These calculated values have been blurred a little, so none is exact.

Within the approximate r2SCAN+rVV10 approximation, the work of separation for cubic BeSe(110) covered by monoclinic Lu2WO6(100) takes the value about 1.2 J/m².
With the approximate DFT-r2SCAN functional, the segregation energy (from the interior of Si0.75Ge0.25) for N in place of Ge or Si at the interface of Si on Si0.75Ge0.25(001) (0.83×10¹⁴ per cm²) (remark: another sort of site lies lower; the alloy is an ordered stand-in; a nearly equal site gives another shift) works out to about 0.0 eV.
With approximate r2SCAN+rVV10 with HSE06 band edges, the hole barrier from the lower sheet into the upper for a Bi2Te2Se/antimonene heterobilayer (remark: unreliable, as it has next to no gap; this method failed a lab check: barrier for holes) is about 0.88 eV.
Approximate DFT-r2SCAN free energy of segregation to grain boundaries for P in hcp Co at 800 K: about -0.10 eV.
In the case of Sb substituting for Si in plane 1 (site 1, 4 Si neighbors) at the a-Pt0.50Si0.50/Si interface, sample 1, the segregation energy from the bulk from approximate HSE06 with spin–orbit coupling is about -1.11 eV.
